IrAsO4 (I41md) | ML-r2SCAN | shear modulus 100 GPa
In₀.₀₆₂₅Al₀.₉₃₇₅As₀.₀₆₂₅P₀.₉₃₇₅/MgS₀.₇₅Se₀.₁₂₅Te₀.₁₂₅ heterostructure on GaAs(001) | ML-HSE06 with spin–orbit coupling (remark: this method failed a lab check) | VBO (In₀.₀₆₂₅Al₀.₉₃₇₅As₀.₀₆₂₅P₀.₉₃₇₅ relative to MgS₀.₇₅Se₀.₁₂₅Te₀.₁₂₅) 0.8 eV
a-Al₂O₃ covered by W₃Pt | ML-r2SCAN (remark: a learned potential made the glass; this method failed a lab check) | effective work function 4.4 eV
SnSrNa₂S₄ (No. 161) | ML-r2SCAN | effective mass of electrons 0.5 m0